# Estimates from a network trained on simulations for real and hypothetical materials (not calculations)

compound; symmetry; case; functional; remark; result
a-SiO₂/a-HfO₂ interface with Pb–Sr oxide interlayer (cation ratio 75:25); -; -; ML-r²SCAN; "a learned potential made the glass; this method failed a lab check; the HfO2 is largely crystalline"; ΔV_th -1.01 V
amorphous Si₀.₇₃B₀.₂₇O₀.₃N₁.₀₅; -; -; ML-r2SCAN+rVV10; a learned potential made the glass; mass density 2.8 g/cc
HgBeS₂; P-4m2, tetragonal; -; ML-r²SCAN; without LO-TO splitting; top zone-centre optical mode 513 1/cm
YAu on ZnTe(001); -; -; ML-r2SCAN with HSE06 band edges; this method failed a lab check; n-type barrier height 0.7 eV
CeZnGa; P6₃/mmc, hexagonal; -; ML-PBEsol with spin–orbit coupling; -; room-temperature resistivity 83 micro-ohm cm
Ca₃Rh₂Zn₇; R-3m, rhombohedral; -; ML-r²SCAN; -; plasma frequency 3.9 eV
interface between crystalline Y and a-ZrO₂; -; -; ML-r²SCAN; "a learned potential made the glass; this method failed a lab check"; gate electrode EWF 3.5 eV
WMg₃O₆; #148; substitutional Sm impurity at the Mg site; ML-r2SCAN with HSE06 band edges; "further charges may be stable; 4f levels left out"; trap level E_t − E_v (1+/0) 3.8 eV
Y2Mo3O12; Pba2; interstitial H, in the growth that favours it most; ML-r2SCAN with HSE06 band edges; further charges may be stable; energy of defect formation with the Fermi level at the gap centre 0.2 eV
Mg2Y2O5; Pna21; -; ML-r2SCAN+U+rVV10; -; estimated band gap E_g 4.5 eV
Y₅MnSnGe₄Te₃; R-3m, rhombohedral; -; ML-r²SCAN; -; plasma frequency 2.3 eV
K₄Hf₅O₁₂; P-3m1, trigonal; -; ML-HSE; -; optical permittivity ε_opt 3.5
SrY₃Rh₈; R3m, rhombohedral; -; ML-r²SCAN; -; estimated band gap E_g 0.0 eV
Cmmm Nb5B6(010) on P3121 Te(10-10), fit 2; -; -; ML-r2SCAN+rVV10 with HSE06 band edges; this method failed a lab check; n-type barrier height 0.2 eV
I-42d AgInTe2(110) on R-3c Ga2O3(01-12); -; -; ML-r2SCAN+rVV10 with HSE06 band edges; -; VBM of AgInTe₂ relative to Ga₂O₃ 3.1 eV
Ca₂AtBr₃; R-3m, rhombohedral; -; ML-r2SCAN+rVV10; -; CBM effective mass 0.7 m_0
amorphous Se67Sr33 oxide; -; -; ML-r²SCAN; a learned potential made the glass; total dielectric constant (electronic + ionic) 9
In₂TeS₅(-111); P1, triclinic; -; ML-r2SCAN+rVV10; -; surface energy σ 0.4 J/m²
Ac5In6Bi9S30; Pm; -; ML-r2SCAN+rVV10; -; m_h* 1.9 m_0
Mn₄Cd₂SiI₃BrO₃; Pmm2, orthorhombic; -; ML-HSE; -; estimated band gap E_g 1.8 eV
Rb₂BeF₄; Pnma, orthorhombic; -; ML-r²SCAN; -; optical permittivity ε_opt 2.0
InBi on AlGaN2(0001); -; -; ML-r²SCAN; -; interfacial energy 1.4 J/m²
RbNa₂TlMoO₄; Ima2, orthorhombic; -; ML-r2SCAN+rVV10; -; formation enthalpy -1.7 eV/atom
SrLa₂Fe₃O₉; P2₁/c, monoclinic; -; ML-HSE; -; estimated band gap E_g 0.0 eV